crystal, functional, remark, work of separation [J/m²]
two-layer LiTa2Te4, ML-r2SCAN+rVV10, this method failed a lab check, 0.385
two-layer PdSbS, ML-r2SCAN+rVV10, this method failed a lab check, 0.504
two-layer Ta2NiTe6, ML-r2SCAN+rVV10, this method failed a lab check, 0.350
bilayer HgBi2S4, ML-r2SCAN+rVV10, this method failed a lab check, 0.501
bilayer AuI, ML-r2SCAN+rVV10, this method failed a lab check, 0.262
two-layer ThTe2Br2, ML-r2SCAN+rVV10, this method failed a lab check, 0.229
bilayer Cu2TlS3, ML-r2SCAN+rVV10, this method failed a lab check, 0.415
two-layer VSe2Br2, ML-r2SCAN+rVV10, this method failed a lab check, 0.229
two-layer Ti2SbSe2, ML-r2SCAN+rVV10, this method failed a lab check, 0.391
two-layer RhBr3, ML-r2SCAN+rVV10, this method failed a lab check, 0.227
two-layer Zr5As2Te4, ML-r2SCAN+rVV10, this method failed a lab check, 0.382
two-layer Mg2Al2Te5, ML-r2SCAN+rVV10, this method failed a lab check, 0.227
two-layer PbSb2S4, ML-r2SCAN+rVV10, this method failed a lab check, 0.290
two-layer SiTe2, ML-r2SCAN+rVV10, this method failed a lab check, 0.296
two-layer Nb3GeSe6, ML-r2SCAN+rVV10, this method failed a lab check, 0.372
two-layer ZrGeTe4, ML-r2SCAN+rVV10, this method failed a lab check, 0.347